Estimated by a model fitted to DFT

B2 TiTc(111) covered by hexagonal NbSe₂(0001); ML-r2SCAN+rVV10; work of separation: 2.4 J m⁻²
hexagonal Ti₂InN(0001) covered by hcp Lu(0001); ML-r2SCAN+rVV10; work of separation: 3.3 J m⁻²
rhombohedral NaScO₂(0001) covered by B2 TiTc(110); ML-r2SCAN+rVV10 (remark: this method failed a lab check: work of separation); work of separation: 0.5 J m⁻²
tetragonal AgInS₂(110) covered by rhombohedral KYS₂(0001); ML-r2SCAN+rVV10; work of separation: 0.3 J m⁻²
cubic Bi₂Sn₂O₇(110) covered by rock-salt NaI(110); ML-r2SCAN+rVV10; work of separation: 0.3 J m⁻²
hexagonal LaZn₅(10-10) covered by orthorhombic Pd₇Se₄(110); ML-r2SCAN+rVV10; work of separation: 3 J m⁻²
cubic BaS(100) covered by cubic CdTe(110); ML-r2SCAN+rVV10; work of separation: 0.4 J m⁻²
Cd(0001) on LaPO4(001) (monazite structure); ML-r2SCAN+rVV10 (remark: this method failed a lab check: a work of adhesion's change between two substrates); work of separation: 0.4 J m⁻²
cubic FeNi₃(100) covered by orthorhombic CaTi₂O₄(001); ML-r2SCAN+rVV10; work of separation: 2.6 J m⁻²
tetragonal MoSi₂(101) covered by orthorhombic Ta₅B₆(010); ML-r2SCAN+rVV10; work of separation: 4.7 J m⁻²
Pm-3n Nb3Sn(100) on P63/mmc Zn(0001); ML-r2SCAN+rVV10; work of separation: 2.8 J m⁻²
L21 Co₂FeAl(111) covered by hexagonal Tb(10-11); ML-r2SCAN+rVV10; work of separation: 4 J m⁻²
trigonal ThCu₂P₂(10-11) covered by bcc W(111); ML-r2SCAN+rVV10 (remark: this method failed a lab check: work of separation); work of separation: 2.9 J m⁻²
tetragonal PdHg(110) covered by rutile RuO₂(101); ML-r2SCAN+rVV10; work of separation: 1.2 J m⁻²
chalcopyrite AgInTe₂(110) covered by tetragonal InGaSb₂(100) [zincblende (110)]; ML-r2SCAN+rVV10; work of separation: 1 J m⁻²
cubic GeTe(100) covered by β′-TaRu(101); ML-r2SCAN+rVV10 (remark: this method failed a lab check: work of separation); work of separation: 2.5 J m⁻²
GaSe(0001) [P6₃/mmc] covered by trigonal GeO₂(10-10); ML-r2SCAN+rVV10; work of separation: 0.1 J m⁻²
α2-Ti₃Al(0001) covered by cubic LaCd(111); ML-r2SCAN+rVV10; work of separation: 2.4 J m⁻²
MAX-phase Ti₂AlN(0001) covered by tetragonal PdHg(101); ML-r2SCAN+rVV10; work of separation: 3.9 J m⁻²
GaSe(0001) [P6₃/mmc] covered by fcc Pd(110); ML-r2SCAN+rVV10 (remark: this method failed a lab check: work of separation); work of separation: 1.1 J m⁻²
HfO₂(010) [Pbca] covered by orthorhombic FeP₂(010); ML-r2SCAN+rVV10; work of separation: 1.8 J m⁻²
Cmcm BaPd(010) on P6/mmm NbB2(10-11); ML-r2SCAN+rVV10; work of separation: 1.4 J m⁻²
P-AuBr(001) covered by cubic GaP(110); ML-r2SCAN+rVV10; work of separation: 0.2 J m⁻²
rhombohedral Ga₂O₃(01-12) covered by hexagonal Hf₅Si₃(10-10); ML-r2SCAN+rVV10 (remark: this method failed a lab check: work of separation); work of separation: 3.2 J m⁻²